Machine-learning estimates for real and hypothetical materials.

[ML-r²SCAN+rVV10] NH4In4IBr4 (P21/m, monoclinic): electron effective mass = 0.4 m₀
[ML-HSE06 + SOC] Hg0.5Zn0.375Mg0.125S/Hg0.5625Cd0.4375S0.4375Se0.5625 on InP(110) (remark: this method failed a lab check): conduction band offset (second layer relative to the first layer) = -0.3 eV
[ML-r2SCAN] Ir2HfSc (P21/m, monoclinic): formation enthalpy = -1.0 eV atom⁻¹
[ML-r2SCAN] V2NbC2 (R-3m, rhombohedral): intrinsic resistivity at 300 K = 17 μΩ-cm
[an ML model of a dielectric-dependent hybrid + SOC] junction between SrHfO3 and SrHfxSn1−xO3 (x = 0.5) on a (001) KTaO3 substrate (remark: this method failed a lab check): conduction band offset (second layer relative to the first layer) = 0.4 eV
[ML-r2SCAN] a-Y0.75W0.25O1.875 (remark: a learned potential made the glass): static k value = 18
[ML-r2SCAN] Ag2Au6In (C2/m): bulk modulus = 129 GPa
[ML-r2SCAN] Rh3Os electrode on a-Al2O3 (remark: a learned potential made the glass; this method failed a lab check): effective work function = 4.8 eV